{"formula": "a-Ga–Ge–As–Se (22 at.% Ga, 29 at.% Ge, 7 at.% As and 42 at.% Se)", "xc": "ML-r2SCAN+rVV10", "remark": "a learned potential made the glass", "formation energy [eV/atom]": -0.28}
{"formula": "amorphous Ca69Ti20Mo6W5", "xc": "ML-r2SCAN", "remark": "a learned potential made the glass", "formation energy [eV/atom]": 0.23}
{"formula": "a-Ge–C–N (59 at.% Ge, 36 at.% C and 5 at.% N, 2.116 g/cc)", "xc": "ML-r2SCAN+rVV10", "remark": "a learned potential made the glass", "formation energy [eV/atom]": 0.41}
{"formula": "a-Ta-Zr-O-N (cation ratio Ta:Zr = 90:10, N/(N+O) = 0.87)", "xc": "ML-r2SCAN+rVV10", "remark": "a learned potential made the glass", "formation energy [eV/atom]": -1.60}
{"formula": "a-Fe–Si–B–P (59 at.% Fe, 12 at.% Si, 18 at.% B and 11 at.% P)", "xc": "ML-r2SCAN", "remark": "a learned potential made the glass", "formation energy [eV/atom]": -0.07}
{"formula": "a-WZnAlSnOx (W:Zn:Al:Sn = 64:21:10:5)", "xc": "ML-r2SCAN+rVV10", "remark": "a learned potential made the glass", "formation energy [eV/atom]": -2.23}
{"formula": "amorphous Zn43Ti38Ta10Ba9 oxide", "xc": "ML-r2SCAN+rVV10", "remark": "a learned potential made the glass", "formation energy [eV/atom]": -2.71}
{"formula": "a-Si-Hf-O-N (cation ratio Si:Hf = 93:7, N/(N+O) = 0.33)", "xc": "ML-r2SCAN+rVV10", "remark": "a learned potential made the glass", "formation energy [eV/atom]": -2.28}
{"formula": "a-Nb–C (31 at.% Nb and 69 at.% C)", "xc": "ML-r2SCAN", "remark": "a learned potential made the glass", "formation energy [eV/atom]": 0.08}
{"formula": "a-Ga–Si–Te (13 at.% Ga, 4 at.% Si and 83 at.% Te)", "xc": "ML-r2SCAN+rVV10", "remark": "a learned potential made the glass", "formation energy [eV/atom]": -0.02}
{"formula": "amorphous Ta98N2 oxide", "xc": "ML-r2SCAN+rVV10", "remark": "a learned potential made the glass", "formation energy [eV/atom]": -3.01}
{"formula": "a-AlTaHfSiOx (Al:Ta:Hf:Si = 66:17:13:4)", "xc": "ML-r2SCAN+rVV10", "remark": "a learned potential made the glass", "formation energy [eV/atom]": -3.24}
{"formula": "a-NbZrOx (Nb:Zr = 63:37)", "xc": "ML-r2SCAN+rVV10", "remark": "a learned potential made the glass", "formation energy [eV/atom]": -3.13}
{"formula": "a-Si–B–O–H (22 at.% Si, 62 at.% B, 10 at.% O and 6 at.% H, 2.458 g/cc)", "xc": "ML-r2SCAN+rVV10", "remark": "a learned potential made the glass", "formation energy [eV/atom]": -0.11}
{"formula": "a-AlHfSiLaOx (Al:Hf:Si:La = 59:30:7:4)", "xc": "ML-r2SCAN+rVV10", "remark": "a learned potential made the glass", "formation energy [eV/atom]": -3.40}
{"formula": "a-As–Te–Se (51 at.% As, 42 at.% Te and 7 at.% Se)", "xc": "ML-r2SCAN+rVV10", "remark": "a learned potential made the glass", "formation energy [eV/atom]": 0.11}
{"formula": "amorphous Fe–Co–Zr–B alloy (55 at.% Fe, 15 at.% Co, 10 at.% Zr and 20 at.% B)", "xc": "ML-r2SCAN", "remark": "a learned potential made the glass", "formation energy [eV/atom]": -0.03}
{"formula": "amorphous Co48B31Fe8Sc13", "xc": "ML-r2SCAN", "remark": "a learned potential made the glass", "formation energy [eV/atom]": -0.16}
{"formula": "a-GeZrAlSrOx (Ge:Zr:Al:Sr = 37:31:22:10)", "xc": "ML-r2SCAN+rVV10", "remark": "a learned potential made the glass", "formation energy [eV/atom]": -2.79}
{"formula": "amorphous Mo–W–Zr alloy (59 at.% Mo, 24 at.% W and 17 at.% Zr)", "xc": "ML-r2SCAN", "remark": "a learned potential made the glass", "formation energy [eV/atom]": 0.30}
{"formula": "amorphous silicon zirconium sodium oxide (Zr/(Si+Zr+Na) = 0.08, Na/(Si+Zr+Na) = 0.06)", "xc": "ML-r2SCAN+rVV10", "remark": "a learned potential made the glass", "formation energy [eV/atom]": -3.00}
{"formula": "a-Si–As–Se (26 at.% Si, 28 at.% As and 46 at.% Se)", "xc": "ML-r2SCAN+rVV10", "remark": "a learned potential made the glass", "formation energy [eV/atom]": -0.21}
{"formula": "a-Ge–As–P–Se (44 at.% Ge, 14 at.% As, 24 at.% P and 18 at.% Se)", "xc": "ML-r2SCAN+rVV10", "remark": "a learned potential made the glass", "formation energy [eV/atom]": 0.04}
{"formula": "amorphous Co–Y alloy (57 at.% Co and 43 at.% Y, 2.236 g/cc)", "xc": "ML-r2SCAN+rVV10", "remark": "a learned potential made the glass", "formation energy [eV/atom]": 0.09}
{"formula": "amorphous Bi–Cu alloy (82 at.% Bi and 18 at.% Cu)", "xc": "ML-r2SCAN", "remark": "a learned potential made the glass", "formation energy [eV/atom]": 0.15}
{"formula": "amorphous K54Te34S12", "xc": "ML-r2SCAN+rVV10", "remark": "a learned potential made the glass", "formation energy [eV/atom]": -0.91}
{"formula": "amorphous boron hafnium oxide (Hf/(B+Hf) = 0.12)", "xc": "ML-r2SCAN+rVV10", "remark": "a learned potential made the glass", "formation energy [eV/atom]": -2.71}
{"formula": "a-TeNbTiOx (Te:Nb:Ti = 71:18:11)", "xc": "ML-r2SCAN+rVV10", "remark": "a learned potential made the glass", "formation energy [eV/atom]": -1.67}
{"formula": "amorphous Zr–Zn–Mg alloy (59 at.% Zr, 21 at.% Zn and 20 at.% Mg)", "xc": "ML-r2SCAN", "remark": "a learned potential made the glass", "formation energy [eV/atom]": 0.01}
{"formula": "a-Si0.871C0.129:H (7 at.% H, 2.175 g/cc)", "xc": "ML-r2SCAN+rVV10", "remark": "a learned potential made the glass", "formation energy [eV/atom]": 0.29}
{"formula": "a-Ge–Sb–Te–S (13 at.% Ge, 21 at.% Sb, 33 at.% Te and 33 at.% S)", "xc": "ML-r2SCAN+rVV10", "remark": "a learned potential made the glass", "formation energy [eV/atom]": -0.11}
{"formula": "a-In–Ge–As–Se (34 at.% In, 12 at.% Ge, 16 at.% As and 38 at.% Se)", "xc": "ML-r2SCAN+rVV10", "remark": "a learned potential made the glass", "formation energy [eV/atom]": -0.33}